ML estimates for materials that may not exist.

| Formula | Symmetry | Theory | Average interband dielectric loss factor ε″ over the 800–2500 nm band |
|---|---|---|---|
| orthorhombic Au<sub>5</sub>Bi | Cmmm, No. 65 | ML-DFT-r2SCAN | 47.1 |
| trigonal Ba<sub>6</sub>AuAs | P-31c, No. 163 | ML-DFT-r2SCAN | 19.1 |
| rhombohedral Sc<sub>12</sub>Ti<sub>2</sub>In<sub>2</sub>Se<sub>6</sub>S<sub>7</sub> | R-3m, No. 166 | ML-DFT-r2SCAN | 26.0 |
| triclinic C<sub>16</sub>H<sub>8</sub>Br<sub>4</sub>I<sub>3</sub>S<sub>12</sub> | P-1, No. 2 | ML-r2SCAN+rVV10 | 0.5 |
| Sc3SiC | P4/mbm | ML-DFT-r2SCAN | 10.8 |
| monoclinic Mg<sub>2</sub>AuZn<sub>7</sub> | Cm, No. 8 | ML-DFT-r2SCAN | 61.6 |
| tetragonal HfSc<sub>2</sub>Ge<sub>3</sub> | P4/mmm, No. 123 | ML-DFT-r2SCAN | 33.0 |
| monoclinic Ga<sub>6</sub>Sn<sub>2</sub>Pd<sub>24</sub>Au | P2/m, No. 10 | ML-DFT-r2SCAN | 46.3 |
| tetragonal Sr<sub>2</sub>Pd<sub>4</sub>AuGa<sub>3</sub> | P4/mmm, No. 123 | ML-DFT-r2SCAN | 37.6 |
| hexagonal Co<sub>3</sub>NbGe<sub>4</sub> | P6<sub>3</sub>/mmc, No. 194 | ML-DFT-r2SCAN | 29.3 |
| orthorhombic CaAgGe | Imm2, No. 44 | ML-DFT-r2SCAN | 10.6 |
| orthorhombic TiAg<sub>3</sub>Sn<sub>2</sub> | Cmmm, No. 65 | ML-DFT-r2SCAN | 40.8 |